triclinic C9H15N3O (P-1) was studied in ML-r2SCAN+rVV10, where its hole effective mass mp* equals 8.1 m0.
Within ML-r2SCAN+rVV10, trigonal Cd2In2S5 (P-3m1) is found to have a hole effective mass mp* of 1.56 m0.
orthorhombic Ba3PbS4O16 (Pnma) was studied in ML-r2SCAN, where its hole effective mass mp* equals 9.1 m0.
Within ML-r2SCAN, cubic Fr2AgLaF6 (Fm-3m) is found to have a hole effective mass mp* of 2.94 m0.